Estimates, from a fitted model

# ML-estimated atomic volume [Å³ per atom]
La3BiCl3O | 27.1
Si3Al2Co3 | 12.81
NbAgP4O13 [P212121] | 13.71
ZrTi3 [Pm-3m] | 19.03
Ba4PH10S2F3 | 15.94
Gd2Tc2O7 | 12.34
K5TbMo4O16 [I41/a] | 17.29
BaY2MnO5 | 14.24
SrLiPrCd3Se6 | 25.5
Nd2Tl0.8Hg0.2 | 29.8
LiMg2BP2H2O10 [P212121] | 9.43
LaIn4Ga2 | 24.5
H4IrC5BrNO5 | 13.72
Sr0.4Ba0.6B4O7 | 10.94
Zr5In3Rh4 | 18.81
InGaLi5C5Br6N | 22.0
KSn2As3O12 | 14.53
Eu2Mg | 38.9
Co3BiO5 | 11.29
Nd0.6Sm0.4 | 33.8
NiH5C5S7O2 | 16.28
SmH8C6SPO9 | 10.75
EuSn0.99Ge0.01P | 26.7
BaCrF7 | 13.83
CuSb(PSe3)2 | 24.5
AuCuH3SO7 | 11.00
AlSnSbO4 | 14.91
CrAs3PdO10 | 13.35
KSn3 | 32.7
ZrW6Cl6 | 20.7
TlYSe2O6 | 17.08
Na2Ge4TiH4O13 [Pbcn] | 11.85